# Output of a DFT surrogate (not first-principles results)

Hf2Si3Pb5O20 (I-43m), Pb interstitial | ML-HSE06 (remark: further charges may be stable) | transition level above valence band (0/-1) 2.50 eV